* Ba2Ca2SbAsO (I4mm): ML-r2SCAN+rVV10 formation energy from the elements -1.95 eV atom⁻¹
* monoclinic AuMoO₄ (C2/m): ML-r2SCAN+rVV10 formation energy from the elements -1.31 eV atom⁻¹